A machine-learned model estimated all of the following values to approximate the stated functional; they are not calculations or measurements. Some random noise has been added.

ML-estimated HSE06 | SiGe containing a single Fe interstitial and the As_Ge substitutional defect as nearest neighbours | binding energy (neutral pair relative to its separate neutral parts, positive if bound) | 0.5 eV
Property: binding energy; system: the Zr_Ge substitutional defect immediately neighbouring substitutional Bi on the Ge site in germanium (remark: all defects neutral); ML-estimated HSE06 value: about 1.17 eV.
The value we adopt for the ML-estimated HSE06 binding energy of the added interstitial of a cluster of two Ga substituted next to a vacancy in germanium with one Al atom in an interstitial position attached (remark: all defects neutral) is 4.8 eV.
With the ML-estimated HSE06 functional, the interstitial-to-cluster binding energy for a vacancy decorated with four S on adjacent substitutional sites in Si after capturing Nb at an interstitial site (remark: all defects neutral) works out to 1.09 eV.
